A fitted model's guesses for possibly hypothetical materials (not first-principles results).

[ML-r2SCAN] tetragonal LaBiOS2 (#129): predicted least direct gap = 1.02 eV
[ML-HSE06] Sc2Mn9GaO18 (P3121): predicted least direct gap = 2.50 eV
[ML-HSE06] monoclinic cerium copper selenide CeCuSe2 (#14): predicted least direct gap = 2.01 eV
[ML-HSE06] Ba3YTaAl2SiO12 (P-1): predicted least direct gap = 5.65 eV
[ML-r2SCAN] orthorhombic actinium sulfide Ac2S3 (#45): predicted least direct gap = 2.44 eV
[ML-HSE06] tetragonal dysprosium magnesium oxide Dy2Mg2O5 (#123) (remark: 4f levels left out): predicted least direct gap = 3.61 eV
[ML-HSE06] monoclinic ZnSnSiO5 (#14): predicted least direct gap = 4.37 eV
[ML-r2SCAN] monoclinic AgSmS4O14 (#14) (remark: 4f levels left out): predicted least direct gap = 4.57 eV
[ML-HSE06] Cu2SiPdSe5 (P21/c): predicted least direct gap = 1.31 eV
[ML-GW (G0W0@r2SCAN)] monoclinic In3Si8Ag3Te13Se9 (#9): predicted least direct gap = 2.17 eV
[ML-HSE06] U2Ru4O11Cl2 (P-1): predicted least direct gap = 1.30 eV
[ML-HSE06] monoclinic HfVO4F (#12): predicted least direct gap = 4.51 eV
[ML-HSE06] CuCd2AlS4 (Cm): predicted least direct gap = 1.74 eV
[ML-r2SCAN] tetragonal sodium barium arsenide NaBaAs (#129): predicted least direct gap = 1.10 eV
[ML-r2SCAN] cubic copper manganese telluride Cu2MnTe2 (#216): predicted least direct gap = 0.84 eV
[ML-r2SCAN] Ba2Sn5B4S13 (C2/c): predicted least direct gap = 2.01 eV
[ML-r2SCAN] orthorhombic scandium zirconium fluoride ScZrF7 (#44): predicted least direct gap = 6.51 eV
[ML-HSE06] rhombohedral potassium tin oxide K2SnO3 (#148): predicted least direct gap = 4.17 eV
[ML-HSE06] Rb2Hg7O8 (P-3m1): predicted least direct gap = 1.91 eV
[ML-HSE06] tetragonal francium potassium cadmium sulfide FrKCdS2 (#119): predicted least direct gap = 2.57 eV
[ML-r2SCAN+U] tetragonal lanthanum cerium nickel oxide La2CeNiO6 (#123): predicted least direct gap = 1.68 eV
[ML-r2SCAN] orthorhombic francium silver zirconium sulfide FrAgZrS3 (#63): predicted least direct gap = 1.21 eV
[ML-r2SCAN+rVV10] monoclinic CsHgSCl (#4): predicted least direct gap = 2.67 eV
[ML-HSE06] cubic cesium aluminum fluoride Cs3AlF6 (#225): predicted least direct gap = 8.54 eV